Learned estimates of DFT results for possibly hypothetical materials (not first-principles results)

Q: What does ML-r2SCAN meta-GGA give for a-Al2O3 with a Zr3Cd metal gate (remark: a learned potential made the glass; this method failed a lab check)?
A: The WF_eff is 3.69 eV.

Q: What does ML-r2SCAN meta-GGA give for a-Al2O3 with a crystalline Al3Mo metal gate, interfacial oxygen 4.5 nm⁻² (remark: a learned potential made the glass; this method failed a lab check)?
A: The WF_eff is 3.69 eV.

Task: estimate the ML-r2SCAN meta-GGA result for a-Al2O3 with an Os3Ir metal gate (remark: a learned potential made the glass; this method failed a lab check).
Answer: WF_eff 4.70 eV

Q: What does ML-r2SCAN meta-GGA give for crystalline Mo3TaN4 on amorphous SiO2 (remark: a learned potential made the glass; this method failed a lab check)?
A: The WF_eff is 3.72 eV.

Task: estimate the ML-r2SCAN meta-GGA result for a-HfO2 with an AlMg metal gate (remark: a learned potential made the glass; this method failed a lab check).
Answer: WF_eff 3.31 eV

Q: What does ML-r2SCAN meta-GGA give for a-Al2O3 with a largely disordered La metal gate (remark: a learned potential made the glass; this method failed a lab check)?
A: The WF_eff is 3.36 eV.

Q: What does ML-r2SCAN meta-GGA give for a-HfO2 with a crystalline Pt3Nb metal gate, interfacial oxygen 4.5 nm⁻² (remark: a learned potential made the glass; this method failed a lab check)?
A: The WF_eff is 5.22 eV.

Q: What does ML-r2SCAN meta-GGA give for a-HfO2 with a Nb3Ru metal gate (remark: a learned potential made the glass; this method failed a lab check)?
A: The WF_eff is 3.79 eV.

Q: What does ML-r2SCAN meta-GGA give for a-HfSiO4 with a crystalline BeTiC2 metal gate, interfacial oxygen 4.5 nm⁻² (remark: a learned potential made the glass; this method failed a lab check)?
A: The WF_eff is 3.99 eV.

Task: estimate the ML-r2SCAN meta-GGA result for crystalline W3Mo on amorphous HfSiO4 with 2 O/nm² between them (remark: a learned potential made the glass; this method failed a lab check).
Answer: WF_eff 4.39 eV

Task: estimate the ML-r2SCAN meta-GGA result for a-SiO2 with a Co3Ga metal gate (remark: a learned potential made the glass; this method failed a lab check).
Answer: WF_eff 4.27 eV

Q: What does ML-r2SCAN meta-GGA give for Pt3Ag on amorphous ZrO2 (remark: a learned potential made the glass; this method failed a lab check)?
A: The WF_eff is 4.76 eV.

Task: estimate the ML-r2SCAN meta-GGA result for a-HfO2 with a Sr3La metal gate, interfacial oxygen 7 nm⁻² (remark: a learned potential made the glass; this method failed a lab check).
Answer: WF_eff 3.30 eV

Q: What does ML-r2SCAN meta-GGA give for a-ZrO2 with a Mo3Ru metal gate (remark: a learned potential made the glass; this method failed a lab check)?
A: The WF_eff is 4.09 eV.

Task: estimate the ML-r2SCAN meta-GGA result for a-SiO2 with a CdTl metal gate (remark: a learned potential made the glass; this method failed a lab check).
Answer: WF_eff 3.75 eV

Q: What does ML-r2SCAN meta-GGA give for a-HfO2 with a PtW metal gate, interfacial oxygen 7 nm⁻² (remark: a learned potential made the glass; this method failed a lab check)?
A: The WF_eff is 5.45 eV.